Machine-learning estimates, not calculations

estimated r2SCAN+rVV10 run on hexagonal niobium nitride (10-12)/cubic zinc telluride (110) interface (remark: this method failed a lab check: work of separation) finished: work of separation (WoS) = 2 J/m2
estimated r2SCAN+rVV10 run on hexagonal Ti2AlC(0001)/cubic YPt3(100) interface finished: work of separation (WoS) = 5.62 J/m2
estimated r2SCAN+rVV10 run on trigonal hafnium ditelluride (0001)/cubic LaPb3(111) interface finished: work of separation (WoS) = 0.55 J/m2
estimated r2SCAN+rVV10 run on V(110) on Ti2N(101) (anti-rutile structure) (remark: this method has passed no lab check, and failed one on pairs that react) finished: interfacial cleavage energy = 3.98 J/m2
estimated r2SCAN+rVV10 run on hexagonal magnesium(0001)/orthorhombic strontium hafnate (001) interface (remark: this method failed a lab check: work of separation) finished: work of separation (WoS) = 0.97 J/m2
estimated r2SCAN+rVV10 run on cubic potassium chloride (110)/tetragonal Th2N2Te(103) interface finished: work of separation (WoS) = 0.42 J/m2
estimated r2SCAN+rVV10 run on CuAu-type NbIr(100)/face-centered cubic aluminum(100) interface finished: work of separation (WoS) = 5.11 J/m2
estimated r2SCAN+rVV10 run on tetragonal pentatantalum trisilicide (101)/orthorhombic zirconium monosilicide (001) interface finished: work of separation (WoS) = 4.43 J/m2
estimated r2SCAN+rVV10 run on β-Ta2N(10-10)/MgCu2-type YPt2(110) interface finished: work of separation (WoS) = 3.51 J/m2
estimated r2SCAN+rVV10 run on rhombohedral Y6WO12(11-20)/hexagonal molybdenum disulfide (0001) interface finished: work of separation (WoS) = 0.45 J/m2
estimated r2SCAN+rVV10 run on Pnma Ni2Si(001) on I4/mmm Ca4Bi2O(001) (remark: this method failed a lab check: work of separation) finished: work of separation (WoS) = 1.72 J/m2
estimated r2SCAN+rVV10 run on L12 ScRh3(100)/face-centered cubic rhodium(111) interface finished: work of separation (WoS) = 4.56 J/m2